# Neural-network predictions for possibly hypothetical materials (not first-principles results)

With ML-HSE06, we obtain for NaRhF6 (R-3) a predicted electronic band gap of 2.04 eV.
Calculations on AuSbO4 (Cc) with ML-HSE06 yield a predicted electronic band gap of 2.63 eV.
Calculations on Na14V8W6O45 (Pmn2_1) with ML-DD-r2SCANH with spin-orbit coupling yield a predicted electronic band gap of 5.99 eV.
With ML-HSE06, we obtain for TcIr2Cl2O5F (Pmmm) a predicted electronic band gap of 0.03 eV.
Calculations on CdCN3H6I3 (Cc) with ML-HSE06 yield a predicted electronic band gap of 3.86 eV.
With ML-HSE06, we obtain for AlGa6P (Imma) a predicted electronic band gap of 0.00 eV.
Calculations on Ag8Cu8Zn8Ge7OsSe32 (I-4) with ML-HSEsol yield a predicted electronic band gap of 0.84 eV.
Calculations on BaMn2TeO9 (P2_1) with ML-GW (G0W0@HSE06) yield a predicted electronic band gap of 3.85 eV.
Calculations on cobalt(II) metavanadate (C2/c) with ML-HSE06 yield a predicted electronic band gap of 3.14 eV.
With ML-HSE06, we obtain for RbSi8H (P2/m) a predicted electronic band gap of 1.11 eV.
Calculations on lithium strontium orthophosphate (P6_3) with ML-HSE06 yield a predicted electronic band gap of 6.98 eV.
Calculations on Ti2MnS15 (P31m) with ML-HSE06 yield a predicted electronic band gap of 0.64 eV.
With ML-HSE06, we obtain for Hf5As4 (I4/m) a predicted electronic band gap of 0.00 eV.
Calculations on Ba3Nb4V5In3O21 (Pmm2) with ML-HSE06 yield a predicted electronic band gap of 0.82 eV.
With ML-HSE06, we obtain for LaIn2GeBi (P4/nmm) a predicted electronic band gap of 0.00 eV.
Calculations on Cu2PtSnSe2S2 (Fmm2) with ML-HSE06 yield a predicted electronic band gap of 0.05 eV.